ML-r2SCAN gives a TiAl<sub>2</sub>/CdTe(110) Schottky contact a γ<sub>int</sub> of 1.07 J m⁻².

ML-r2SCAN gives an Yb<sub>3</sub>Si<sub>5</sub>/diamond(111) Schottky contact a γ<sub>int</sub> of 3.39 J m⁻².

ML-r2SCAN gives a HfNi<sub>2</sub>Ga/Si(110) Schottky contact, with P segregated at the interface a γ<sub>int</sub> of 0.20 J m⁻².

ML-r2SCAN gives a TaB<sub>2</sub>/GaP(001) Schottky contact a γ<sub>int</sub> of 1.09 J m⁻².

ML-r2SCAN gives a CoSi<sub>2</sub>/BP(001) Schottky contact a γ<sub>int</sub> of 1.55 J m⁻².

ML-r2SCAN gives a ScNi/Si(111) Schottky contact a γ<sub>int</sub> of -0.72 J m⁻².

ML-r2SCAN gives Ba on AlSb(001) a γ<sub>int</sub> of -2.27 J m⁻².

ML-r2SCAN predicts that an Ag<sub>3</sub>In/Si(001) Schottky contact, with P segregated at the interface has a γ<sub>int</sub> of 0.75 J m⁻².

ML-r2SCAN gives an AuCu<sub>3</sub>/c-BN(001) Schottky contact a γ<sub>int</sub> of 4.84 J m⁻².

ML-r2SCAN gives a ZrNi<sub>3</sub>/β-Ga<sub>2</sub>O<sub>3</sub>(001) Schottky contact a γ<sub>int</sub> of -0.31 J m⁻².

ML-r2SCAN predicts that a CoGa/diamond(111) Schottky contact has a γ<sub>int</sub> of 3.21 J m⁻².

ML-r2SCAN predicts that a Hf<sub>5</sub>Si<sub>3</sub>/H-terminated diamond(001) Schottky contact has a γ<sub>int</sub> of 2.17 J m⁻².

ML-r2SCAN gives a Mg<sub>2</sub>Er/Si(001) Schottky contact, with Al segregated at the interface a γ<sub>int</sub> of -0.11 J m⁻².

ML-r2SCAN predicts that an Ir<sub>2</sub>P/AlP(110) Schottky contact has a γ<sub>int</sub> of 0.68 J m⁻².

ML-r2SCAN gives a CoZn<sub>13</sub>/GaN(000-1) Schottky contact a γ<sub>int</sub> of 1.25 J m⁻².

ML-r2SCAN predicts that a PdCu/GaP(001) Schottky contact has a γ<sub>int</sub> of 0.20 J m⁻².

ML-r2SCAN predicts that an YSn<sub>3</sub>/c-BN(110) Schottky contact has a γ<sub>int</sub> of 2.85 J m⁻².

ML-r2SCAN gives Nb on β-Ga2O3(001) a γ<sub>int</sub> of -1.23 J m⁻².

ML-r2SCAN gives Hf3Ge2 on CdSe(000-1) a γ<sub>int</sub> of -0.10 J m⁻².

ML-r2SCAN gives Ni2Ge on GaN(0001) a γ<sub>int</sub> of 1.69 J m⁻².

ML-r2SCAN predicts that an YPt<sub>2</sub>/In<sub>2</sub>AsP(001) Schottky contact has a γ<sub>int</sub> of 0.26 J m⁻².

ML-r2SCAN predicts that a Hf/AlAs(001) Schottky contact has a γ<sub>int</sub> of -0.04 J m⁻².

ML-r2SCAN gives an ErSi/AlN(10-10) Schottky contact a γ<sub>int</sub> of 1.81 J m⁻².

ML-r2SCAN predicts that Ru2Si on Ge(001) has a γ<sub>int</sub> of 0.80 J m⁻².

ML-r2SCAN predicts that a TaPt<sub>2</sub>/ZnS(110) Schottky contact has a γ<sub>int</sub> of 1.52 J m⁻².

ML-r2SCAN gives a Ho/GaSb(110) Schottky contact a γ<sub>int</sub> of -2.61 J m⁻².

ML-r2SCAN gives a Zr<sub>3</sub>Ir/GaAs(110) Schottky contact a γ<sub>int</sub> of -0.36 J m⁻².

ML-r2SCAN gives a NbIr<sub>3</sub>/BAs(110) Schottky contact a γ<sub>int</sub> of 1.69 J m⁻².

ML-r2SCAN gives a VPd<sub>2</sub>/Si(001) Schottky contact, with Zn segregated at the interface a γ<sub>int</sub> of -0.45 J m⁻².

ML-r2SCAN gives an Yb<sub>3</sub>Ge<sub>5</sub>/4H-SiC(0001) Schottky contact a γ<sub>int</sub> of 2.01 J m⁻².

ML-r2SCAN gives a C<sub>49</sub>-TiSi<sub>2</sub>/AlN(000-1) Schottky contact a γ<sub>int</sub> of 2.11 J m⁻².

ML-r2SCAN predicts that a HfAl<sub>3</sub>/β-Ga<sub>2</sub>O<sub>3</sub>(100) Schottky contact has a γ<sub>int</sub> of -2.55 J m⁻².